Formula	Theory	Remark	Hole barrier from the first layer into the second [eV]
Na0.5K0.5SbO3/silver niobate interface on KNbO3(001)	an ML model of a dielectric-dependent hybrid + spin-orbit coupling	this method failed a lab check	-1.15
β-AlGa0.5In0.5O3/β-Al0.5In0.25Ga1.25O3 interface on β-Al0.25Ga1.75O3(010)	an ML model of a dielectric-dependent hybrid + spin-orbit coupling	this method failed a lab check	-0.13
Sr0.5Pb0.5Zr0.5Sn0.5O3/lead hafnate interface on LaScO3(001)	an ML model of a dielectric-dependent hybrid + spin-orbit coupling	this method failed a lab check	-0.18
KNb0.25Ta0.75O3/SrHf0.25Zr0.75O3 interface on KTaO3(001)	an ML model of a dielectric-dependent hybrid + spin-orbit coupling	this method failed a lab check	0.29
β-In0.5Al0.5GaO3/β-Ga2O3 interface on β-Al0.5Ga1.5O3(010)	an ML model of a dielectric-dependent hybrid + spin-orbit coupling	this method failed a lab check	0.27
β-Al1.5In0.25Ga0.25O3/β-AlGa0.5In0.5O3 interface on β-Ga2O3(−201)	an ML model of a dielectric-dependent hybrid + spin-orbit coupling	this method failed a lab check	-0.44
β-Ga0.5Al1.5O3/β-In0.25Al0.75GaO3 interface on β-Al0.5In0.25Ga1.25O3(001)	an ML model of a dielectric-dependent hybrid + spin-orbit coupling	this method failed a lab check	-0.24
bismuth scandate/Ba0.5Pb0.5Hf0.75Sn0.25O3 interface on PrScO3(001)	an ML model of a dielectric-dependent hybrid + spin-orbit coupling	this method failed a lab check	0.44